cubic BaF2(110)/tetragonal Cu2HgGeS4(001) junction
functional: ML-r2SCAN+rVV10 with HSE06 band edges
VBO (BaF2 − Cu2HgGeS4): -4.05 eV